Task: estimate the ML-hybrid DFT (HSE06) result for a (10-11)-oriented surface of neodymium ferroborate in R32, no. 155 (from the bulk band edges) (remark: 4f levels left out).
Answer: EA 4.06 eV

Task: estimate the ML-hybrid DFT (HSE06) result for a (11-20)-oriented surface of cesium manganese fluoride in P63/mmc, no. 194 (from the bulk band edges).
Answer: EA 0.69 eV

Q: What does ML-hybrid DFT (HSE06) give for a (1 1 0)-oriented surface of Li2MgGeS4 in Pmn21, no. 31 (from the bulk band edges)?
A: The EA is 2.73 eV.

Task: estimate the ML-r2SCAN+U result for a (1 1 -1)-oriented surface of GdBiTi2O7 in P21, no. 4 (from the bulk band edges).
Answer: EA 3.57 eV

Task: estimate the ML-hybrid DFT (HSE06) result for a (0 2 1)-oriented surface of Na3BSe3 in C2/c, no. 15 (from the bulk band edges).
Answer: EA 2.05 eV

Task: estimate the ML-hybrid DFT (HSE06) result for a (0 1 0)-oriented surface of ordered MgIn2Si0.5Sn0.5O6 in Pna21, no. 33 (from the bulk band edges).
Answer: EA 4.81 eV

Q: What does ML-DFT (r2SCAN) give for a (1 0 0)-oriented surface of SrSnSe3 in Pnma, no. 62 (from the bulk band edges)?
A: The EA is 5.26 eV.

Q: What does ML-DFT (r2SCAN) give for the (101) surface of C11H15NO2 in P21 (from the bulk band edges)?
A: The EA is 1.80 eV.